Properties predicted by machine learning (not first-principles results)

With ML-r2SCAN meta-GGA, we obtain for amorphous Ta0.37La0.33Si0.3O1.79N0.16 (remark: a learned potential made the glass) a predicted energy gap including band tails of 3.54 eV.

With ML-r²SCAN+D3, we obtain for amorphous Ge23Si13As27S37 (at.%) (remark: a learned potential made the glass) a predicted gap without tail states of 1.65 eV.

With ML-HSE06 hybrid DFT, we obtain for amorphous Al2O3–Ta2O5–Sc2O3 (57 mol% Al2O3, 24 mol% Ta2O5, 19 mol% Sc2O3) (remark: a learned potential made the glass) a predicted energy gap including band tails of 5.11 eV.

With ML-HSE06 hybrid DFT, we obtain for amorphous As29Si4Ge67 (remark: a learned potential made the glass) a predicted gap without tail states of 1.57 eV.

With ML-HSE06 hybrid DFT, we obtain for amorphous Mg82Si18 oxide (remark: a learned potential made the glass) a predicted energy gap including band tails of 4.72 eV.

With ML-HSE06 hybrid DFT, we obtain for amorphous Ge19As17Te59S5 (at.%) (remark: a learned potential made the glass) a predicted gap without tail states of 1.38 eV.

Calculations on amorphous Sr47Si46Ti7 oxide with ML-r2SCAN meta-GGA (remark: a learned potential made the glass) yield a predicted energy gap including band tails of 3.70 eV.

With ML-HSE06 hybrid DFT, we obtain for amorphous Ta2O5–SiO2–Sc2O3 (55 mol% Ta2O5, 33.3 mol% SiO2, 11.7 mol% Sc2O3) (remark: a learned potential made the glass) a predicted energy gap including band tails of 4.81 eV.